Read every value below as a machine-learned estimate of what the stated method would give, not as a calculation or measurement. Some random noise has been added.

For an interface holding O at an areal density of 10.0 nm^-2 between Ni(111) and Hf-terminated SrHfO3(010) (remark: this method failed a lab check: a work of adhesion's change between two substrates), we find the estimated r2SCAN+rVV10 relaxed separation work to be about 1.1 J m-2.
According to estimated r2SCAN+rVV10, the work of separation (relaxed, with the impurity staying on whichever surface gives the lower energy) for a film of Sb(0001) on Ti-terminated Ti2SnC(0001) with 6.8 atoms/nm² of C at the interface (remark: this method has passed no lab check, and failed one on pairs that react) equals 1.1 J m-2.
Next is the Al3Sc(111)/TiSi(001) stack with 9.2 Cl atoms per square nanometre between the layers (remark: this method has passed no lab check, and failed one on pairs that react), where estimated r2SCAN+rVV10 puts the relaxed work of adhesion at 0.89 J m-2.
Method: estimated r²SCAN; property: relaxed interfacial work of separation; structure: the interface between Rh(111) and α-silicon nitride-type Si3N4(0001) containing 7.7e14 Mg atoms per square centimetre (remark: not checked against measurements); value: about 1.9 J m-2.
